Q: What does ML-r2SCAN+rVV10 with HSE06 band edges give for Fm-3m CrN(100) on P212121 Ag2GeO3(001)?
A: The valence-band offset (CrN minus Ag2GeO3) is 0.4 eV.